These calculated values have been blurred a little, so none is exact

4H-SiC in P63mc, N interstitial beside a H atom at an interstitial site
functional: approximate HSE06
energy of the +1/0 transition above the valence band top: 1.06 eV

HfO2 in P21/c, +3 state of Au on interstitial sites, monoclinic
functional: approximate r2SCAN
migration enthalpy (in all three dimensions): 3.5 eV

wurtzite GaN, As_N-C_Ga pair
functional: approximate HSE06
remark: As_N–C_Ga(+1) can rearrange into a lower defect; As_N–C_Ga can rearrange into a lower defect
binding energy (positive if they attract) (between neutral defects): 1.77 eV